Estimated by a model fitted to DFT

We ran ML-HSE06 hybrid DFT on the H-Mo pair (H_i–Mo_Ga) in β-Ga2O3 (C2/m) (remark: shallow levels aren't counted) and found that its trap level Et − Ev (4+/3+) is 1.08 eV.